{"formula": "junction between In0.3125Ga0.6875As0.75Sb0.25 and In0.0625Al0.8125Ga0.125As0.4375P0.5625, pseudomorphic on InP(001)", "xc": "ML-HSE06+SOC", "remark": "this method failed a lab check", "ΔEc (In0.0625Al0.8125Ga0.125As0.4375P0.5625 relative to In0.3125Ga0.6875As0.75Sb0.25) [eV]": 0.33}
{"formula": "junction between In0.0625Al0.25Ga0.6875N and Al0.8125In0.1875N, pseudomorphic on GaN(0001)", "xc": "ML-HSE06+SOC", "remark": "this method failed a lab check", "ΔEc (In0.1875Al0.8125N relative to In0.0625Al0.25Ga0.6875N) [eV]": 0.22}
{"formula": "junction between Ge0.90625Si0.09375 and Al0.1875Ga0.8125As0.1875P0.8125, pseudomorphic on GaP(001)", "xc": "ML-HSE06+SOC", "remark": "this method failed a lab check", "ΔEc (Al0.1875Ga0.8125As0.1875P0.8125 relative to Si0.09375Ge0.90625) [eV]": 0.14}
{"formula": "Al0.4375Ga0.5625As0.3125P0.6875/In0.1875Al0.8125As0.6875Sb0.3125 on AlAs(110)", "xc": "ML-HSE06+SOC", "remark": "this method failed a lab check", "ΔEc (In0.1875Al0.8125As0.6875Sb0.3125 relative to Al0.4375Ga0.5625As0.3125P0.6875) [eV]": -0.18}